Machine-learning estimates, not calculations

formula & space group & case & method & remark & result \\
\hline
alpha-quartz SiO2 & P3221 & Cd on Si's site next to Na on Si's site & ML-HSE06 hybrid DFT & shallow levels aren't counted & transition level below conduction band (-4/-5) 2.68 eV \\
wurtzite GaN & P63mc & F on N's site next to interstitial Li & ML-predicted HSE06 hybrid DFT & shallow levels aren't counted & transition level below conduction band (+3/+1) 1.24 eV \\
tetragonal SrTiO3 & I4/mcm & As on O's site next to F on O's site & surrogate HSE06 hybrid DFT & shallow levels aren't counted & transition level below conduction band (+4/+2) 1.76 eV \\
ferroelectric orthorhombic hafnia & - & N interstitial defect neighboring substitutional S on the O site & ML-HSE06 hybrid DFT & shallow levels aren't counted & transition level below conduction band (+3/+1) 3.98 eV \\
theta-aluminum oxide & #12 & vanadium interstitial defect neighboring substitutional Si on the Al site & estimated HSE06 hybrid DFT & shallow levels aren't counted & transition level below conduction band (-1/-2) 0.04 eV \\
monoclinic zirconium dioxide & - & Fe interstitial defect neighboring substitutional P on the O site & ML-estimated HSE06 hybrid DFT & shallow levels aren't counted & transition level below conduction band (-1/-2) 0.01 eV \\
zinc blende Si$_{0.5}$Ge$_{0.5}$ & #216 & Na interstitial defect neighboring substitutional P on the Si site, an ordered alloy & ML-predicted HSE06 hybrid DFT & shallow levels aren't counted & transition level below conduction band (+2/0) 0.28 eV \\
β-Si3N4 & P63/m & Ca on Si's site next to interstitial vanadium (V, which isn't a vacancy) & estimated HSE06 hybrid DFT & shallow levels aren't counted & transition level below conduction band (0/-1) 2.29 eV \\
beta-Ga2O3 & C2/m & W on Ga's site next to a vacancy of Ga & ML-predicted HSE06 hybrid DFT & shallow levels aren't counted & transition level below conduction band (0/-1) 1.44 eV \\
cuprite (copper(I) oxide) & - & substitutional Zn on the Cu site neighboring substitutional F on the O site & ML-predicted HSE06 hybrid DFT & shallow levels aren't counted & transition level below conduction band (+2/0) 1.84 eV \\
diamond cubic Si & Fd-3m & interstitial Cl next to interstitial Li & ML-predicted HSE06 hybrid DFT & shallow levels aren't counted & transition level below conduction band (+2/+1) 0.47 eV \\
wurtzite aluminum nitride & - & substitutional Si on the N site neighboring substitutional B on the Al site & ML-HSE06 hybrid DFT & shallow levels aren't counted & transition level below conduction band (+5/+3) 5.21 eV \\
ZrSiO4 & I41/amd & Ta on Zr's site next to interstitial Cl & surrogate HSE06 hybrid DFT & shallow levels aren't counted & transition level below conduction band (0/-1) 1.2 eV \\
cubic zinc sulphide & - & F interstitial defect neighboring substitutional Al on the Zn site & surrogate HSE06 hybrid DFT & shallow levels aren't counted & transition level below conduction band (+1/0) 3.35 eV \\
C-type scandia & - & substitutional P on the Sc site neighboring substitutional Ga on the Sc site & ML-estimated HSE06 hybrid DFT & shallow levels aren't counted & transition level below conduction band (-2/-3) 0.45 eV \\
zinc blende gallium(III) phosphide & - & C interstitial defect neighboring substitutional Mo on the Ga site & ML-HSE06 hybrid DFT & shallow levels aren't counted & transition level below conduction band (+2/+1) 2.23 eV \\
hexagonal La2O3 & P-3m1 & O on La's site next to interstitial Cl & ML-estimated HSE06 hybrid DFT & shallow levels aren't counted & transition level below conduction band (-4/-6) 0.76 eV \\
sinoite (disilicon dinitride oxide) & - & Na interstitial defect neighboring substitutional As on the Si site & ML-estimated HSE06 hybrid DFT & shallow levels aren't counted & transition level below conduction band (0/-2) 1.37 eV \\
HfSiO4 & I41/amd & Sb on Hf's site next to Zr on Si's site & ML-estimated HSE06 hybrid DFT & shallow levels aren't counted & transition level below conduction band (+1/-1) 3.02 eV \\
IGZO & #10 & N interstitial defect neighboring substitutional Sn on the Ga site, an ordered alloy & estimated HSE06 hybrid DFT & shallow levels aren't counted & transition level below conduction band (+2/+1) 1.84 eV \\